Formula  Space group  Method  Heat of formation [eV atom⁻¹]
EuCuP  No. 189  ML-DFT (LDA)  -0.9
HgNi$_2$S$_3$  No. 92  ML-DFT-r2SCAN  -0.3
Zr$_2$RuMn  No. 225  ML-DFT-r2SCAN  -0.3
ordered YAgGe$_{0.5}$Si$_{0.5}$  No. 187  ML-DFT-r2SCAN  -0.6